Machine-learning estimates, not calculations

Crystal	Method	Remark	Work of separation [J/m²]
WSi₂(001) [I4/mmm]/KCl(110) [Fm3̄m] junction	ML-r2SCAN+rVV10	this method failed a lab check: work of separation	0.39